Estimates for ideal, clean interfaces

crystal  method  remark  separation work [J/m^2]
P6/mmm NbB2(0001) on Fm-3m TiN(100)  ML-estimated r²SCAN+rVV10  -  3.07
LaMg3(111) (Fm-3m)/Na4OI2(001) (I4/mmm)  ML-estimated r²SCAN+rVV10  this method failed a lab check: work of separation  0.36
NbN(10-10) (P-6m2)/LaN(100) (Fm-3m)  ML-estimated r²SCAN+rVV10  this method failed a lab check: work of separation  1.45
GeF2(011) (P212121)/RbNdS2(10-14) (R-3m)  ML-estimated r²SCAN+rVV10  -  0.86